Estimated by a model fitted to DFT

Compound & Method & Remark & Result \\
\hline
Os(0001)/Nb3Al2C(100) & surrogate r2SCAN+rVV10 & - & work of interfacial separation 4.78 J/m^2 \\
P213 CoSi(100) on P63/mmc Ta4AlC3(0001) & surrogate r2SCAN+rVV10 & - & work of interfacial separation 4.48 J/m^2 \\
HfB12(100)/tetragonal HfO2(001) & surrogate r2SCAN+rVV10 & this method failed a lab check: work of separation & work of interfacial separation 2.36 J/m^2 \\
bcc W(110)/hexagonal MoS2(0001) & surrogate r2SCAN+rVV10 & this method failed a lab check: work of separation & work of interfacial separation 1.45 J/m^2 \\
Ir(001)/Sr-terminated SrSnO3(010) (orthorhombic perovskite type) interface & surrogate r2SCAN+rVV10 & this method failed a lab check: a work of adhesion's change between two substrates & work of separation (WoS) 1.2 J/m^2 \\
YSe(100)/TaP(001) & surrogate r2SCAN+rVV10 & - & work of interfacial separation 2.33 J/m^2 \\
I4/mcm TiSb2(101) on Fm-3m Co2MnSi(111) & surrogate r2SCAN+rVV10 & - & work of interfacial separation 3.2 J/m^2 \\
P42/mmc PtS(101) on R3c BiAlO3(11-20) & surrogate r2SCAN+rVV10 & - & work of interfacial separation 0.91 J/m^2 \\